Surrogate-model predictions

P4/mbm Hf3Si2(100) on P63mc CdS(11-20); ML-estimated r2SCAN+rVV10 (remark: this method failed a lab check: work of separation); work of separation: 2.52 J/m²